- Pm-3m HfRu(100) contact to P6₃22 CaTa₄O₁₁(10-12): ML-r²SCAN+rVV10 with HSE06 band edges (remark: this method failed a lab check) n-type SBH 0.80 eV